Output of a DFT surrogate for possibly hypothetical materials.

β-(Al0.25Ga0.75)2O3/β-Al1.25In0.25Ga0.5O3 interface grown on β-In0.5Ga1.5O3(010)
functional: an ML model of a dielectric-dependent hybrid + SOC
remark: this method failed a lab check
band offset VBM(first layer) − VBM(second layer): 0.25 eV

BaHf0.75Ti0.25O3/Sr0.5Pb0.5ZrO3 interface grown on LaSc0.25In0.75O3(001)
functional: an ML model of a dielectric-dependent hybrid + SOC
remark: this method failed a lab check
band offset VBM(first layer) − VBM(second layer): -0.99 eV

β-AlIn0.5Ga0.5O3/β-Al1.5In0.25Ga0.25O3 interface grown on β-Al0.5In0.25Ga1.25O3(001)
functional: an ML model of a dielectric-dependent hybrid + SOC
remark: this method failed a lab check
band offset VBM(first layer) − VBM(second layer): 0.32 eV

PbTiO3/Sr0.5Pb0.5SnO3 interface grown on PbSnO3(001)
functional: an ML model of a dielectric-dependent hybrid + SOC
remark: this method failed a lab check
band offset VBM(first layer) − VBM(second layer): 0.63 eV

BaTiO3/Sr0.5Ca0.5HfO3 interface grown on KNbO3(001)
functional: an ML model of a dielectric-dependent hybrid + SOC
remark: this method failed a lab check
band offset VBM(first layer) − VBM(second layer): 0.78 eV

β-Ga2O3/β-Al0.25In0.5Ga1.25O3 on β-Al1.25In0.5Ga0.25O3(−201)
functional: an ML model of a dielectric-dependent hybrid + SOC
remark: this method failed a lab check
band offset VBM(first layer) − VBM(second layer): -0.34 eV

β-Al1.25In0.25Ga0.5O3/β-Al0.75In0.25GaO3 on β-Ga2O3(−201)
functional: an ML model of a dielectric-dependent hybrid + SOC
remark: this method failed a lab check
band offset VBM(first layer) − VBM(second layer): -0.18 eV

Ba0.5Pb0.5HfO3/Sr0.5Pb0.5Hf0.75Sn0.25O3 interface grown on NdScO3(001)
functional: an ML model of a dielectric-dependent hybrid + SOC
remark: this method failed a lab check
band offset VBM(first layer) − VBM(second layer): -0.11 eV

AgTa0.75Nb0.25O3/KSbO3 interface grown on LaAl0.5Ga0.5O3(001)
functional: an ML model of a dielectric-dependent hybrid + SOC
remark: this method failed a lab check
band offset VBM(first layer) − VBM(second layer): 1.32 eV

AgNbO3/SrHfO3 on SrTiO3(001)
functional: an ML model of a dielectric-dependent hybrid + SOC
remark: this method failed a lab check
band offset VBM(first layer) − VBM(second layer): 1.26 eV

β-Al1.25In0.5Ga0.25O3/β-(Al0.375Ga0.625)2O3 interface grown on β-Al0.5In0.5GaO3(010)
functional: an ML model of a dielectric-dependent hybrid + SOC
remark: this method failed a lab check
band offset VBM(first layer) − VBM(second layer): -0.21 eV

β-(Al0.75In0.25)2O3/β-(Al0.375Ga0.625)2O3 interface grown on β-Al0.5In0.25Ga1.25O3(010)
functional: an ML model of a dielectric-dependent hybrid + SOC
remark: this method failed a lab check
band offset VBM(first layer) − VBM(second layer): -0.28 eV

β-AlGaO3/β-Al0.75In0.25GaO3 interface grown on β-Al0.75In0.25GaO3(010)
functional: an ML model of a dielectric-dependent hybrid + SOC
remark: this method failed a lab check
band offset VBM(first layer) − VBM(second layer): -0.02 eV

La0.5Bi0.5LuO3/K0.5Na0.5TaO3 interface grown on SrZrO3(001)
functional: an ML model of a dielectric-dependent hybrid + SOC
remark: this method failed a lab check
band offset VBM(first layer) − VBM(second layer): 0.75 eV

AgNbO3/Y0.5Bi0.5ScO3 interface grown on SrHf0.75Ti0.25O3(001)
functional: an ML model of a dielectric-dependent hybrid + SOC
remark: this method failed a lab check
band offset VBM(first layer) − VBM(second layer): 0.00 eV

LaInO3/BaSnO3 interface grown on YInO3(001)
functional: an ML model of a dielectric-dependent hybrid + SOC
remark: this method failed a lab check
band offset VBM(first layer) − VBM(second layer): 0.76 eV

KNb0.75Sb0.25O3/LaAl0.75Sc0.25O3 interface grown on CaTiO3(001)
functional: an ML model of a dielectric-dependent hybrid + SOC
remark: this method failed a lab check
band offset VBM(first layer) − VBM(second layer): -0.36 eV

PbHf0.25Sn0.75O3/LaGaO3 interface grown on NdGaO3(001)
functional: an ML model of a dielectric-dependent hybrid + SOC
remark: this method failed a lab check
band offset VBM(first layer) − VBM(second layer): 0.84 eV

β-Al0.25In0.25Ga1.5O3/β-(Al0.375Ga0.625)2O3 interface grown on β-Al0.75In0.25GaO3(001)
functional: an ML model of a dielectric-dependent hybrid + SOC
remark: this method failed a lab check
band offset VBM(first layer) − VBM(second layer): 0.06 eV

β-Al0.5In0.25Ga1.25O3/β-(Al0.75Ga0.25)2O3 interface grown on β-Ga2O3(001)
functional: an ML model of a dielectric-dependent hybrid + SOC
remark: this method failed a lab check
band offset VBM(first layer) − VBM(second layer): 0.34 eV

β-(Al0.125Ga0.875)2O3/β-Al1.25In0.25Ga0.5O3 interface grown on β-Al0.25Ga1.75O3(001)
functional: an ML model of a dielectric-dependent hybrid + SOC
remark: this method failed a lab check
band offset VBM(first layer) − VBM(second layer): 0.21 eV

PbSnO3/NaTaO3 interface grown on KTaO3(001)
functional: an ML model of a dielectric-dependent hybrid + SOC
remark: this method failed a lab check
band offset VBM(first layer) − VBM(second layer): 0.60 eV

PbZr0.5Sn0.5O3/BaHf0.25Ge0.75O3 interface grown on Ca0.5Pb0.5Zr0.5Sn0.5O3(001)
functional: an ML model of a dielectric-dependent hybrid + SOC
remark: this method failed a lab check
band offset VBM(first layer) − VBM(second layer): 0.74 eV

β-(Al0.25Ga0.75)2O3/β-Al0.75In0.25GaO3 interface grown on β-Al1.25In0.5Ga0.25O3(−201)
functional: an ML model of a dielectric-dependent hybrid + SOC
remark: this method failed a lab check
band offset VBM(first layer) − VBM(second layer): -0.04 eV